Surrogate-model predictions

compound, space group, system, theory, remark, result
silicon, -, Ge_Si-Cl_i complex, ML-HSE06, shallow levels aren't counted, +1/0 level below the conduction band minimum 0.07 eV
HfO2, P21/c, "Ni interstitial [+3], monoclinic", ML-estimated HSE06, -, migration enthalpy 3.61 eV